Machine-learning estimates, not calculations

Q: What does ML-HSE06 give for the Mg_In-Re_In pair in zinc-blende InP (space group F-43m)?
A: The binding energy in the neutral charge state is 1.35 eV.

Q: What does estimated HSE06 give for a nearest-neighbor pair of a Cu interstitial and I substituting for O in α-Al2O3 (space group R-3c) (remark: shallow levels aren't counted)?
A: The transition level for +4/+3 relative to the VBM is 0.62 eV.

Task: estimate the ML-HSE06 result for a Fe_Hf substitution paired with titanium replacing a hafnium atom in polar orthorhombic HfO2.
Answer: binding energy associated with Fe_Hf(+1) + Ti_Hf(0) → Fe_Hf–Ti_Hf(+1) 0.11 eV

Task: estimate the ML-HSE06 result for the Cu_Zr-V_Zr complex in monoclinic ZrO2 (space group P21/c).
Answer: neutral binding energy 1.09 eV

Q: What does estimated r2SCAN give for Zn(i)^+2 in AlAs (space group F-43m) (zinc-blende)?
A: The energy barrier for diffusion (excluding formation) is 0.53 eV.

Task: estimate the ML-HSE06 result for a complex of Fe in place of one Al atom and a N_i interstitial in 2H-AlN.
Answer: stabilization energy of the pair in Fe_Al(0) + N_i(-1) → Fe_Al–N_i(-1) 0.95 eV

Task: estimate the ML-estimated r2SCAN result for vacancy-assisted Nb on La sites (with V_La), q = -1 in hexagonal La2O3.
Answer: activation energy for migration 2.07 eV

Task: estimate the surrogate HSE06 result for the Fe_i-K_i pair in beta-Ga2O3 (remark: shallow levels aren't counted).
Answer: thermodynamic charge transition level (+3/+2) from the valence band 1.77 eV

Task: estimate the estimated r2SCAN result for F on interstitial sites in TiSi2 (space group Fddd) (C54).
Answer: energy barrier for diffusion (excluding formation) 0.9 eV

Task: estimate the surrogate HSE06 result for O on the C site next to interstitial K in cubic diamond (C).
Answer: binding energy (attraction positive) for O_C(0) + K_i(+1) → O_C–K_i(+1) 1.66 eV

Task: estimate the estimated HSE06 result for the nearest-neighbour pair of Ag substituting for Ge and the O vacancy in quartz-type GeO2.
Answer: binding energy (positive if they attract) (Ag_Ge(0) + v_O(+2) → Ag_Ge–v_O(+2)) 1.91 eV

Task: estimate the ML-predicted HSE06 result for the Ga_Hf substitutional defect as a nearest neighbour of one O atom in an interstitial position in HfZrO4 (space group Pc) (an ordered alloy).
Answer: binding energy (positive if they attract) (Ga_Hf(0) + O_i(+2) → Ga_Hf–O_i(+2)) 0.95 eV